Machine-learning estimates for real and hypothetical materials (not simulated directly)

| Formula | Symmetry | Case | Method | Remark | Result |
|---|---|---|---|---|---|
| Sc2CuSi | P21/m | - | ML-r²SCAN+rVV10 | - | ΔEf -0.58 eV/atom |
| BeSnP2 | I-42d | Ti on Sn's site, in the growth that favours it most | ML-r²SCAN with HSE06 band edges | further charges may be stable | formation energy (EF = Eg/2) 1.55 eV |
| AgBiCd2S4 | No. 65 | (010) slab | ML-r2SCAN | - | workfunction 4.60 eV |
| Co2H12Li2NdSc | No. 122 | temperature: 300 | ML-r2SCAN | - | Tr(κL)/3 of the isotopically pure material at 300 K (BTE, r2SCAN functional) 3.6 W/m-K |
| CsTeF5 | Pnma | (210) surface | ML-r²SCAN+rVV10 | - | ionization potential (IP) 7.56 eV |
| junction between strontium stannate and Sr0.5Pb0.5Hf0.75Ti0.25O3 grown on NdScO3(001) | - | - | an ML model of a dielectric-dependent hybrid + spin-orbit coupling | this method failed a lab check | ΔEc (Sr0.5Pb0.5Hf0.75Ti0.25O3 relative to SrSnO3) 0.68 eV |
| ScSiZn11 | No. 12 | (001) slab | ML-r2SCAN | - | workfunction 4.34 eV |
| Hf(0001) on SiC(11−20) (4H structure) | - | - | ML-r²SCAN+rVV10 with HSE06 band edges | - | n-type Schottky barrier height 1.26 eV |